Machine-learning estimates, not calculations

ML-predicted r2SCAN+rVV10 gives CdP2(100) with a HgF2(110) overlayer a work of separation of 1.43 J m⁻².
ML-predicted r2SCAN+rVV10 predicts that a Pb(001)/N-terminated TaN(11−21) (ε-TaN type) stack (remark: this method has passed no lab check, and failed one on pairs that react) has a work of separation of 1.12 J m⁻².
ML-predicted r2SCAN+rVV10 gives LaPb3(111) with a Na(111) overlayer a work of separation of 0.76 J m⁻².
ML-predicted r2SCAN+rVV10 gives P63/mmc NbSe2(0001) on Pm-3m HfIr3(111) a work of separation of 2.03 J m⁻².
ML-predicted r2SCAN+rVV10 gives InN(10-10) with a Ge2ON2(110) overlayer a work of separation of 2.01 J m⁻².
ML-predicted r2SCAN+rVV10 gives Lu2Si2O7(110) with a NdSe(100) overlayer (remark: this method failed a lab check: work of separation) a work of separation of 0.88 J m⁻².
ML-predicted r2SCAN+rVV10 predicts that Au(100) with a WC(10-11) overlayer has a work of separation of 3.42 J m⁻².
ML-predicted r2SCAN+rVV10 predicts that Os(0001) on MoC(10−10) (tungsten carbide structure) (remark: this method has passed no lab check, and failed one on pairs that react) has a work of separation of 5.39 J m⁻².
ML-predicted r2SCAN+rVV10 predicts that Fm-3m VH2(110) on Pnma ThS2(100) (remark: this method failed a lab check: work of separation) has a work of separation of 1.2 J m⁻².
ML-predicted r2SCAN+rVV10 predicts that La2SiO5(10-1) with a Ti5Te4(100) overlayer (remark: this method failed a lab check: work of separation) has a work of separation of 0.6 J m⁻².
ML-predicted r2SCAN+rVV10 predicts that cubic C(111) with a LaAsTe(101) overlayer has a work of separation of 1.68 J m⁻².
ML-predicted r2SCAN+rVV10 gives La2O2S(0001) with a HgIn(10-14) overlayer (remark: this method failed a lab check: work of separation) a work of separation of 0.58 J m⁻².
ML-predicted r2SCAN+rVV10 predicts that Pm-3m LaCd(110) on Fddd BaAu2P4(001) (remark: this method failed a lab check: work of separation) has a work of separation of 2.23 J m⁻².
ML-predicted r2SCAN+rVV10 gives Ti(0001) on V-ended V2AlC(0001) (211 MAX structure) (remark: this method has passed no lab check, and failed one on pairs that react) a work of separation of 5 J m⁻².
ML-predicted r2SCAN+rVV10 gives a Na(110)/Ta-terminated TaN(0001) (tungsten carbide type) stack (remark: this method has passed no lab check, and failed one on pairs that react) a work of separation of 1.84 J m⁻².
ML-predicted r2SCAN+rVV10 gives P21/m Ta2Se3(10-1) on Fm-3m ThN(100) a work of separation of 1.49 J m⁻².
ML-predicted r2SCAN+rVV10 gives Ti3AlC2(0001) with a PtSn(10-10) overlayer a work of separation of 3.39 J m⁻².
ML-predicted r2SCAN+rVV10 predicts that La2O2S(01-11) with a hexagonal GaN(10-10) overlayer has a work of separation of 1.07 J m⁻².
ML-predicted r2SCAN+rVV10 gives Pm-3m TiRe(110) on P63/mmc Mg(0001) a work of separation of 2.89 J m⁻².
ML-predicted r2SCAN+rVV10 gives ScPtSb(110) with a CuAl2(211) overlayer (remark: this method failed a lab check: work of separation) a work of separation of 2.08 J m⁻².
ML-predicted r2SCAN+rVV10 predicts that Ni3Ge(111) with a Ni(110) overlayer has a work of separation of 3.7 J m⁻².
ML-predicted r2SCAN+rVV10 gives cubic La(110) with a NiSi(111) overlayer a work of separation of 2.92 J m⁻².
ML-predicted r2SCAN+rVV10 gives ZrB12(100) with a TiIr3(100) overlayer a work of separation of 5.37 J m⁻².
ML-predicted r2SCAN+rVV10 gives FeNi(101) with a NbIr(101) overlayer a work of separation of 4.42 J m⁻².
ML-predicted r2SCAN+rVV10 gives YF3(101) with a NaErS2(0001) overlayer a work of separation of 0.54 J m⁻².
ML-predicted r2SCAN+rVV10 predicts that F-43m BN(100) on R-3m NaN3(01-12) has a work of separation of 1.21 J m⁻².
ML-predicted r2SCAN+rVV10 predicts that P4/mbm YB4(110) on Amm2 BaTiO3(100) (remark: this method failed a lab check: work of separation) has a work of separation of 2.68 J m⁻².
ML-predicted r2SCAN+rVV10 predicts that LaGaO3(100) with a NaYS2(10-14) overlayer has a work of separation of 1.12 J m⁻².
ML-predicted r2SCAN+rVV10 gives ScB2(10-11) with a LaPb3(100) overlayer a work of separation of 1.83 J m⁻².
ML-predicted r2SCAN+rVV10 gives CoGe2(110) with an Ag(110) overlayer a work of separation of 2.12 J m⁻².
ML-predicted r2SCAN+rVV10 gives P63/mmc Ti(0001) on C2/c CaGa4O7(20-1) (remark: this method failed a lab check: work of separation) a work of separation of 3.78 J m⁻².
ML-predicted r2SCAN+rVV10 predicts that Lu2WO6(100) with an YAg(110) overlayer (remark: this method failed a lab check: work of separation) has a work of separation of 1.82 J m⁻².